Predictions of a model fitted to DFT:

## Cr2 F6 Na1 [Pc, #7]
ML-r2SCAN+U shifted to the HSE06 gap results
refractive index at long wavelengths: 1.576